crystal & symmetry & theory & remark & result \\
\hline
cubic TiRu (100) contact on cubic C (100) & - & ML-r2SCAN+rVV10 with HSE06 band edges & this method failed a lab check & p-type SBH 1.15 eV \\
C$_9$F$_{11}$I$_3$O$_2$ & Cc & ML-r2SCAN+rVV10 & - & estimated smallest direct gap 3.28 eV \\
Se$_2$TlTm & R$\bar{3}$m & ML-r2SCAN+rVV10 & - & vibrational contribution to the free energy at 100 K 8.9 meV per atom \\
Bi$_2$Ce$_2$La$_2$O$_6$Se$_4$V & P3m1 & ML-r2SCAN shifted to the HSE06 gap & - & α$_{direct}$ at λ = 589 nm 3.3 per μm \\